Crystal	Space group	Case	Method	Remark	Result
amorphous Zr-Y-Si-Sc alloy (38 at.% Y, 13 at.% Si and 11 at.% Sc, balance Zr)	-	-	ML-r²SCAN	a learned potential made the glass	mass density 4.98 g/cm^3
CuZr6N4	Cmcm	-	ML-r²SCAN	-	estimated VBM–CBM gap 0.00 eV
NdCu3Ir4O12	Im-3	neutral O vacancy, O-rich	ML-r²SCAN	-	defect formation energy 3.34 eV
Ba$_2$SrIn$_2$Bi$_4$	C2/m	-	ML-r2SCAN+rVV10, quasi-harmonic to first order	-	direction-averaged linear expansion coefficient α$_L$(300 K) computed with the r2SCAN functional 18.0 ppm/°C